Within ML-DFT-r2SCAN, Ba4Mn7Cr2Sn3O20 [Im-3m, No. 229] is found to have a bulk modulus of 137 GPa. Within ML-DFT-r2SCAN, HHfP2 [Fd-3m, No. 227] is found to have a formation energy of -0.5 eV per atom. Mn(SeO2)2(AsF6)2 [P-1, No. 2] was studied in ML-r²SCAN+U and HSE06, where its static dielectric constant equals 4.7. the Zn2Mg8Se7S3 (20-1) surface [P1, No. 1] was studied in ML-r²SCAN+rVV10, where its surface energy equals 0.6 J/m². Within ML-r²SCAN+rVV10, Pna21 ZnCl2(110) on P-3m1 MgAl2C2(10-11) (remark: this method failed a lab check) is found to have a work of separation of 0.7 J/m². Within ML-r²SCAN with HSE06 band edges, WIr3 on AlGaAs2(001) (remark: this method failed a lab check) is found to have an electron barrier of 0.9 eV. Within ML-r²SCAN+rVV10, Zr0.32Al0.3B0.23Ge0.15O1.22N0.34 glass (remark: a learned potential made the glass) is found to have a formation energy of -2.6 eV/atom. Fe50Si50 glass (1.859 g/cm3) was studied in ML-r²SCAN+rVV10 (remark: a learned potential made the glass), where its formation energy equals 0.1 eV/atom.